Approximate values from a learned model (not first-principles results)

Calculations on Ge–Si–Se glass (14 at.% Ge, 44 at.% Si and 42 at.% Se) with ML-r2SCAN+D3 (remark: a learned potential made the glass) yield an energy of formation of -0.20 eV/atom.
Calculations on a (100)-oriented orthorhombic LaO4Sb surface [Pnc2, orthorhombic] (from the bulk band edges) with ML-HSE06 yield an ionization energy of 6.68 eV.
Calculations on monoclinic CsHgS2Tl [P2/c, monoclinic] with ML-r2SCAN+rVV10 yield a predicted E_gap of 1.76 eV.
With ML-r2SCAN+rVV10, we obtain for Al-Ca-B-O-N glass (cation ratio Al:Ca:B = 53:40:7, N/(N+O) = 0.16) (remark: a learned potential made the glass) a formation energy E_f of -2.90 eV/atom.